Estimates for ideal, clean interfaces

At the ML-estimated r2SCAN+rVV10 level, a film of Ir(001) on rock salt-type CaO(110) (remark: this method failed a lab check: a work of adhesion's change between two substrates) shows a work of separation of 2 J/m².
According to ML-estimated r2SCAN+rVV10, cubic Pb(100) on tetragonal Dy2O2Te(102) (remark: this method failed a lab check: work of separation) has a work of separation of 0.57 J/m².
At the ML-estimated r2SCAN+rVV10 level, cubic Co2MnSi(111) on hexagonal K3Sb(0001) (remark: this method failed a lab check: work of separation) shows a work of separation of 0.98 J/m².
At the ML-estimated r2SCAN+rVV10 level, hexagonal NiSb(0001) on tetragonal Ti5Si4(100) shows a work of separation of 3.84 J/m².
According to ML-estimated r2SCAN+rVV10, cubic PbF2(111) on monoclinic Nb2O5(111) has a work of separation of 1.06 J/m².
At the ML-estimated r2SCAN+rVV10 level, P42/mnm CoGa3(001) on Fd-3m TiW(100) [bcc (100)] shows a work of separation of 4.03 J/m².
According to ML-estimated r2SCAN+rVV10, rhombohedral SbI3(0001) on hexagonal SrCuAs(0001) has a work of separation of 0.82 J/m².
At the ML-estimated r2SCAN+rVV10 level, hexagonal Ru(10-10) on tetragonal Bi2O2Te(112) (remark: this method failed a lab check: work of separation) shows a work of separation of 1.94 J/m².
At the ML-estimated r2SCAN+rVV10 level, cubic Nb3Ge(110) on orthorhombic ScAlO3(100) (remark: this method failed a lab check: work of separation) shows a work of separation of 2.33 J/m².
At the ML-estimated r2SCAN+rVV10 level, hexagonal ScTe(10-10) on cubic Mo(110) shows a work of separation of 1.53 J/m².
At the ML-estimated r2SCAN+rVV10 level, cubic SmRh(110) on tetragonal ZnP2(001) (remark: this method failed a lab check: work of separation) shows a work of separation of 1.89 J/m².
According to ML-estimated r2SCAN+rVV10, tetragonal BaSrTi2O6(100) [perovskite (110)] on cubic Mg2Ge(110) has a work of separation of 1.68 J/m².